Estimates for ideal, clean interfaces

We ran ML-estimated r2SCAN+rVV10 on rhombohedral La₄Ti₃O₁₂ (011̄2) on cubic KBr (100) and found that its work of separation is 0.56 J m-2.